ZnBeSi2P4 (I-4, No. 82), Ni_Zn defect by ML-DFT-HSE06 (remark: further charges may be stable) -> acceptor ionization energy (0/−1) 1.2 eV
copper zinc indium sulfide CuZn2InS4 (I-42m, No. 121), Li_Zn defect by ML-r2SCAN with HSE06 band edges (remark: further charges may be stable) -> acceptor ionization energy (0/−1) 0.2 eV
HfBaSi3O9 (P-6c2, No. 188), Mn_Hf defect by ML-r2SCAN with HSE06 band edges (remark: further charges may be stable) -> acceptor ionization energy (0/−1) 2.8 eV
barium hafnium oxide BaHf2O5 (C2/m, No. 12), K_Ba defect by ML-DD-RSH-CAM (remark: further charges may be stable) -> acceptor ionization energy (0/−1) 1.9 eV